Q: What does ML-r2SCAN give for HfPt<sub>3</sub>Co<sub>2</sub> [Amm2, orthorhombic]?
A: The estimated band gap with spin-orbit coupling is 0.00 eV.

Task: estimate the ML-HSE06 result for C<sub>14</sub>H<sub>24</sub>YKN<sub>2</sub>O<sub>6</sub>S<sub>2</sub> [P-1, triclinic].
Answer: estimated band gap with spin-orbit coupling 4.74 eV

Q: What does ML-HSE06 give for SnGa<sub>8</sub>Si<sub>7</sub>O<sub>28</sub> [P1, triclinic]?
A: The estimated band gap with spin-orbit coupling is 5.37 eV.

Q: What does ML-HSE06 give for TlDy<sub>4</sub>In<sub>3</sub>Se<sub>8</sub> [P-6m2, hexagonal] (remark: 4f levels left out)?
A: The estimated band gap with spin-orbit coupling is 1.04 eV.

Task: estimate the ML-r2SCAN+rVV10 result for FeF [Pnma, orthorhombic].
Answer: estimated band gap with spin-orbit coupling 0.11 eV

Q: What does ML-HSE06 give for NiBiTe [Pca2<sub>1</sub>, orthorhombic]?
A: The estimated band gap with spin-orbit coupling is 0.00 eV.

Task: estimate the ML-r2SCAN result for PuURu<sub>6</sub> [I-43d, cubic].
Answer: estimated band gap with spin-orbit coupling 0.00 eV

Q: What does ML-r2SCAN give for FeTi5Te3 [R-3m]?
A: The estimated band gap with spin-orbit coupling is 0.00 eV.

Task: estimate the ML-r2SCAN+U+rVV10 result for Ni5SnCl12 [C2/m].
Answer: estimated band gap with spin-orbit coupling 2.33 eV

Q: What does ML-HSE06 give for Ca<sub>3</sub>TcGeSb<sub>2</sub>O<sub>11</sub> [P1, triclinic]?
A: The estimated band gap with spin-orbit coupling is 2.20 eV.

Q: What does ML-HSE06 give for Na<sub>3</sub>ReO<sub>2</sub>(SeN)<sub>4</sub> [P-1, triclinic]?
A: The estimated band gap with spin-orbit coupling is 1.69 eV.

Q: What does ML-r2SCAN give for AlSn3I5Cl4 [P-3]?
A: The estimated band gap with spin-orbit coupling is 2.26 eV.